Approximate values: calculated results with some random noise added.

Entry for a film of tetragonal SnO(001) on monoclinic TiS3(001): approximate r2SCAN+rVV10 with HSE06 band edges conduction band step from TiS3 to SnO = about -1.0 eV.
The change in electron barrier height (ΔΦ_B,n) for C for Si in the film (site 11, with 7 Ti and 2 Si as neighbours) at a contact of amorphous Ti0.50Si0.50 on Si, sample 7, according to approximate r2SCAN (VASP, relaxed), is 0.08 eV.
What does approximate HSE06+SOC give for the conduction band step from Al0.3125Ga0.6875As0.0625Sb0.9375 to InAs0.875Sb0.125 of the Al0.3125Ga0.6875As0.0625Sb0.9375/InAsSb (Sb fraction 0.125) interface on a (110) GaSb substrate? about -1.33 eV.
In approximate r2SCAN+rVV10, the interfacial work of separation associated with orthorhombic PtGe2(101) on cubic TiW(100) [bcc (100)] is 4.45 J m⁻².
The approximate r2SCAN+rVV10 with HSE06 band edges prediction for the valence band step from LaP to Ca3BiN of Pm-3m Ca3BiN(100) on Fm-3m LaP(100) is 0.71 eV.
Note on the AlAs/GaAs(001) heterojunction with an interfacial Cu interstitial (1.56×10¹⁴ per cm²): energy change on moving the impurity from the interior of GaAs to the interior of AlAs with approximate hybrid DFT (HSE06) is -0.19 eV.
Next is Al on Mg's site next to a vacancy of Mg in MgO (Fm-3m), where approximate DFT (r2SCAN) puts the (0/+1) charge transition level above the VBM at -0.19 eV.
For the W Σ9(114) grain boundary with a vacancy at the loose site, approximate r2SCAN (Ansatz, on a learned potential's structure, mesh ang: 24) gives the segregation energy per defect as -3.1 eV.
In the case of vacancy-mediated indium diffusion on the niobium sublattice in Nb, the E_b (solute–vacancy, positive = attractive) from approximate DFT (r2SCAN) is 0.4 eV.
The table lists the approximate DFT (r2SCAN) (-1/+3) charge transition level above the VBM for C on O's site next to Cl on O's site in monoclinic ZrO2 (P21/c) (remark: a level of C_O–Cl_O may be missing) as 2.02 eV.
For a system consisting of P for Si in the film (site 5, with 8 Ti and 1 Ge as neighbours) at a contact of amorphous Ti0.62(Si,Ge)0.38 on Si0.5Ge0.5, sample 1, the approximate r2SCAN (VASP, relaxed) segregation energy ΔE_seg vs. bulk is about -1.61 eV.
Property: pair binding energy (positive if bound) for neutral defects; system: the complex formed by a substitutional aluminum atom and the fluorine interstitial in Si; approximate hybrid DFT (HSE06) value: about 2.33 eV.
